Estimated by a model fitted to DFT

With surrogate r2SCAN+rVV10, we obtain for Cs2SnCl6(100) [Fm-3m]/K2PdCl4(001) [P4/mmm] an ideal work of separation (W_sep) of 0.53 J/m2.
With surrogate r2SCAN+rVV10, we obtain for Y6WO12(10-11) [R-3]/CuAlS2(110) [I-42d] an ideal work of separation (W_sep) of 1.52 J/m2.
Calculations on the V(110)–ZrC(110) interface with surrogate r2SCAN+rVV10 (remark: this method has passed no lab check, and failed one on pairs that react) yield a separation work of 4.99 J/m2.
With surrogate r2SCAN+rVV10, we obtain for Fd-3m CoAl2O4(100) on C2/c V2Se9(110) an ideal work of separation (W_sep) of 1.09 J/m2.
With surrogate r2SCAN+rVV10, we obtain for AgGaTe2(101) [I-42d]/CuNbO3(110) [C2/m] an ideal work of separation (W_sep) of 0.5 J/m2.
Calculations on Pnnm CuSe2(010) on R-3m As(0001) with surrogate r2SCAN+rVV10 yield an ideal work of separation (W_sep) of 0.32 J/m2.
With surrogate r2SCAN+rVV10, we obtain for Re(0001) [P6_3/mmc]/TiSe(10-10) [P6_3/mmc] an ideal work of separation (W_sep) of 2.83 J/m2.
With surrogate r2SCAN+rVV10, we obtain for the Ca(001)–YB6(111) interface (remark: this method has passed no lab check, and failed one on pairs that react) a separation work of 1.48 J/m2.
With surrogate r2SCAN+rVV10, we obtain for Mo(110) [Im-3m]/CuAlO2(10-10) [P6_3/mmc] (remark: this method failed a lab check: work of separation) an ideal work of separation (W_sep) of 1.88 J/m2.
With surrogate r2SCAN+rVV10, we obtain for Cu15Si4(100) [I-43d]/PbS(100) [Fm-3m] (remark: this method failed a lab check: work of separation) an ideal work of separation (W_sep) of 1.27 J/m2.
Calculations on SrPd5(0001) [P6/mmm]/CuS(0001) [P6_3/mmc] with surrogate r2SCAN+rVV10 yield an ideal work of separation (W_sep) of 2 J/m2.
Calculations on ZnSe(110) [F-43m]/Gd3BiO3(100) [C2/m] with surrogate r2SCAN+rVV10 yield an ideal work of separation (W_sep) of 1.01 J/m2.